Machine-learning estimates, not calculations

## P2$_{1}$/m Ta$_{2}$Se$_{3}$(10-1) on a Pm-3m SrTiO$_{3}$(110) substrate
estimated r2SCAN+rVV10 results
remark: this method failed a lab check: work of separation
work of interfacial separation: 0.63 J m⁻²

## Fm-3m Cu(100) on a Fm-3m MgSe(100) substrate
estimated r2SCAN+rVV10 results
remark: this method failed a lab check: work of separation
work of interfacial separation: 1.1 J m⁻²

## P-3m1 PtSe$_{2}$(0001) on a Pnnm PtGe$_{2}$(010) substrate
estimated r2SCAN+rVV10 results
work of interfacial separation: 0.62 J m⁻²

## Au(111)/ZrC(001) interface
estimated r2SCAN+rVV10 results
remark: this method has passed no lab check, and failed one on pairs that react
work of separation (WoS): 1.99 J m⁻²

## Fm-3m NaCl(110) on a Pm-3m KTaO$_{3}$(110) substrate
estimated r2SCAN+rVV10 results
work of interfacial separation: 0.88 J m⁻²

## P63/mcm Sc5Ge3(0001) on P63/m AcCl3(10-10)
estimated r2SCAN+rVV10 results
remark: this method failed a lab check: work of separation
work of interfacial separation: 0.83 J m⁻²

## P4/mmm MnPt(110) on a Fm-3m LaMg$_{3}$(110) substrate
estimated r2SCAN+rVV10 results
work of interfacial separation: 2.95 J m⁻²

## RuAl(110)/Ti$_{2}$N(110) interface
estimated r2SCAN+rVV10 results
remark: this method has passed no lab check, and failed one on pairs that react
work of separation (WoS): 3.63 J m⁻²

## Pm-3m ScRh$_{3}$(110) on an I4/mmm In(110) substrate
estimated r2SCAN+rVV10 results
work of interfacial separation: 3.32 J m⁻²

## P4/mmm FePt(001) on a Fm-3m PbS(100) substrate
estimated r2SCAN+rVV10 results
remark: this method failed a lab check: work of separation
work of interfacial separation: 2.26 J m⁻²

## P4mm PbTiO$_{3}$(100) on a P4/nmm LaSF(101) substrate
estimated r2SCAN+rVV10 results
work of interfacial separation: 1.27 J m⁻²

## Pnnm CaBr2(100) on P-62m CaAgAs(10-10)
estimated r2SCAN+rVV10 results
work of interfacial separation: 0.97 J m⁻²